Surrogate-model predictions (not simulated directly):

| Crystal | Symmetry | Case | Method | Result |
|---|---|---|---|---|
| (112) Y3Rh2 surface | P4/mbm | - | ML-r²SCAN | adsorption energy of NH3 by r2SCAN -0.99 eV |
| Pd7SnGe2 | I4/mmm | (102) surface | ML-RPBE | adsorption energy of H by RPBE -0.26 eV |
| (20-1) Al3Ga8BO18 surface | C2/m | - | ML-RPBE | adsorption energy of H by RPBE 0.71 eV |
| (0001) Pt9Cu3Al5 surface | P-62m | - | an ML model of the study of adsorption in HSE06 (starting from r2SCAN's structures) | adsorption energy of OH by HSE06 -0.13 eV |